Estimates, from a fitted model

For each compound: ML-estimated E_g [eV]; ML-estimated polycrystalline bulk modulus [GPa]; ML-estimated volume per atom [Å³]; ML-estimated high-frequency permittivity; ML-estimated highest phonon frequency [THz]
MgRbS3Y: 3.7, 38.5, 26, 4.2, 10.4
LaScS3: 2.2, 79, 22, 7.1, 11.0
Li2O11Ta4: 4.3, 141, 11.4, 4.5, 27.5
Fe1.98Co0.02S3: 0.67, 65, 16.0, 13, 12.2
Ce3ISe8Si2: 2.1, 45.2, 27, 6.1, 13.4
LiAuI3.2Br0.8: 1.1, 15.6, 32, 7.5, 8.92
Co3SnInS0.4O1.6: 0.47, 133, 13.5, 19, 16.5
MoO6RbTa: 3.3, 72, 15.8, 3.9, 31.2